Surrogate-model predictions

Crystal  Functional  Remark  Work of separation [J/m²]
Fm-3m VH2(111) on Cmcm BaPdS2(010)  surrogate r2SCAN+rVV10  this method failed a lab check: work of separation  0.57
P63/mmc MnBi(10-10) on Imma BaPbO3(001)  surrogate r2SCAN+rVV10  this method failed a lab check: work of separation  2.59
niobium-germanium (100)/PbTi3O7 (100)  surrogate r2SCAN+rVV10  this method failed a lab check: work of separation  2.11
dimolybdenum nitride (100)/tantalum nitride (10-10) (P-6m2)  surrogate r2SCAN+rVV10  -  3.94